Neural-network predictions (not first-principles results):

* a-Ba₂Y₂O₅/Si₃Ge: ML-r2SCAN with hybrid band edges (remark: a learned potential made the glass; this method failed a lab check) CBO (Ba₂Y₂O₅ relative to Si₃Ge) 1.42 eV
* a-Si₀.₇Nb₀.₃O₂.₁₅/SiGe₃: ML-r2SCAN with hybrid band edges (remark: a learned potential made the glass; this method failed a lab check) CBO (Si₀.₇Nb₀.₃O₂.₁₅ relative to SiGe₃) 1.75 eV
* a-Pb₀.₇Ga₀.₃O₁.₈₅/GaN: ML-r2SCAN with hybrid band edges (remark: a learned potential made the glass; this method failed a lab check) CBO (Pb₀.₇Ga₀.₃O₁.₈₅ relative to GaN) 0.16 eV
* a-Y₀.₇B₀.₃O₁.₅/ML MoS₂: ML-r2SCAN with hybrid band edges (remark: a learned potential made the glass; this method failed a lab check) CBO (Y₀.₇B₀.₃O₁.₅ relative to MoS₂) 3.52 eV
* a-BeHfO₃/InGaAs₂: ML-r2SCAN with hybrid band edges (remark: a learned potential made the glass; this method failed a lab check) CBO (BeHfO₃ relative to InGaAs₂) 3.27 eV
* amorphous Nb1O1.82N0.45 on monolayer MoTe2: ML-r2SCAN with hybrid band edges (remark: a learned potential made the glass; this method failed a lab check) CBO (Nb₁O₁.₈₂N₀.₄₅ relative to MoTe₂) -0.40 eV
* a-Be₂Ca₂N₅/4H-SiC: ML-r2SCAN with hybrid band edges (remark: a learned potential made the glass; this method failed a lab check) CBO (Be₂Ca₂N₅ relative to 4H-SiC) -0.26 eV
* a-Y₀.₈Al₀.₂O₁.₅/InP: ML-r2SCAN with hybrid band edges (remark: a learned potential made the glass; this method failed a lab check) CBO (Y₀.₈Al₀.₂O₁.₅ relative to InP) 2.54 eV